Al4B2Ir5(101) surface in P4/mbm by ML-r2SCAN -> E_surf 1.81 J m⁻²
Al2N3Y in Cmc21 by ML-HSE06 with spin-orbit coupling where it matters, over all directions -> me* 0.59 mₑ
AuGe2BO6 in P1 by ML-r2SCAN -> modulus of rigidity (G) 28.6 GPa
WRh3/4H-SiC(0001) stack by ML-r2SCAN with HSE06 band edges (remark: this method failed a lab check) -> n-type Schottky barrier height 1.83 eV
Cs2NaSe4V(001) surface in Fddd by ML-r2SCAN -> adsorption energy E_ads of H at the r2SCAN level 0.41 eV
Hg3VTe2F6 in C2/m by ML-r2SCAN+U+rVV10 -> mh* 4.3 mₑ
Ge0.90625Si0.09375/Si interface, coherently strained to (110)-oriented Si0.84375Ge0.15625 by ML-HSE06 + spin-orbit coupling (remark: this method failed a lab check) -> valence band offset Ev(Si0.09375Ge0.90625) − Ev(Si) 0.91 eV
Cr in Pm-3n, dilute Ru solute by ML-r2SCAN -> solution enthalpy referenced to the pure solute element 0.43 eV
Tm2Te5 in Cmcm, (130) surface by ML-r2SCAN+rVV10 -> vacuum work function 4.76 eV
Ca8HgGe15O40 in Pm by ML-r2SCAN -> low-frequency dielectric constant 15.8
Al7As16Ga8Sn in I-42m by ML-HSE06 -> estimated VBM–CBM gap 0.00 eV
CoHf2Nb in Fm-3m by ML-r2SCAN -> bulk modulus K 137 GPa